Output of a DFT surrogate for known or invented materials:

non-crystalline 86ZnO–10.4MgO–3.6Al2O3 (mol%) / ML-r2SCAN (remark: a learned potential made the glass) / low-frequency dielectric constant: 11.4
amorphous Zn45Ga25Si23Ge7 oxide / ML-r2SCAN (remark: a learned potential made the glass) / low-frequency dielectric constant: 9.5
non-crystalline La0.79Si0.21O0.642N0.642 / ML-r2SCAN (remark: a learned potential made the glass) / low-frequency dielectric constant: 26.4
non-crystalline 64.1In2O3–29.1ZnO–6.8Ga2O3 (mol%) / ML-r2SCAN (remark: a learned potential made the glass) / low-frequency dielectric constant: 15.4
non-crystalline Sb19Ge30Se51 / ML-r2SCAN (remark: a learned potential made the glass) / low-frequency dielectric constant: 21.4
non-crystalline 69SiO2–18MgO–13HfO2 (mol%) / ML-r2SCAN (remark: a learned potential made the glass) / low-frequency dielectric constant: 6.14
non-crystalline Si0.8Y0.2O0.454N0.964 / ML-r2SCAN (remark: a learned potential made the glass) / low-frequency dielectric constant: 10.3
amorphous Si67B27P6 oxide / ML-r2SCAN (remark: a learned potential made the glass) / low-frequency dielectric constant: 3.70
amorphous Zn54Sn34Ga12 oxide / ML-r2SCAN (remark: a learned potential made the glass) / low-frequency dielectric constant: 14.1
amorphous In49Si41Zn6Ga4 oxide / ML-r2SCAN (remark: a learned potential made the glass) / low-frequency dielectric constant: 10.1
non-crystalline Al0.67Ca0.33O1.108N0.151 / ML-r2SCAN (remark: a learned potential made the glass) / low-frequency dielectric constant: 10.2
non-crystalline 80.4SiO2–13.8SrO–4.2Ga2O3–1.6Al2O3 (mol%) / ML-r2SCAN (remark: a learned potential made the glass) / low-frequency dielectric constant: 5.59
non-crystalline 60.1SiO2–15.6K2O–24.3ZrO2 (mol%) / ML-r2SCAN (remark: a learned potential made the glass) / low-frequency dielectric constant: 7.6
non-crystalline Ge32Sb15Se53 / ML-r2SCAN (remark: a learned potential made the glass) / low-frequency dielectric constant: 20.2
amorphous Al67B12Si11Zr10 oxynitride with 16% N / ML-r2SCAN (remark: a learned potential made the glass) / low-frequency dielectric constant: 9.1
non-crystalline 68.2Ta2O5–13.6Y2O3–18.2BaO (mol%) / ML-r2SCAN (remark: a learned potential made the glass) / low-frequency dielectric constant: 17.9